InBi3Te6 in P21/m, monoclinic by ML-r²SCAN+rVV10 → elastic modulus 24.4 GPa
Bi2IBrF12 in P21/c, monoclinic by ML-HSE06 → estimated minimum direct band gap 3.97 eV
Ca3ZrPt4 in P4/mmm, tetragonal by ML-r²SCAN → shear-wave speed cs 1.88 km/s
NbMo3B4 in Amm2, orthorhombic by ML-r²SCAN → Debye temperature (ΘD) 739 K
junction between Zn0.625Mg0.375Se0.3125Te0.6875 and Al0.25Ga0.75As0.625Sb0.375, coherently strained to (001)-oriented GaAs0.75Sb0.25 by ML-HSE06 + SOC → estimated band gap Eg of Zn0.625Mg0.375Se0.3125Te0.6875 1.96 eV
SeS in P1, triclinic by ML-r²SCAN+rVV10 → mean phonon frequency 181 1/cm
CaZrTi(PO4)3 in R3c, rhombohedral by ML-r²SCAN → estimated minimum direct band gap 1.07 eV
ScRh2P2 in I4/mmm by ML-r²SCAN → real part of the dielectric function at 633 nm 2.2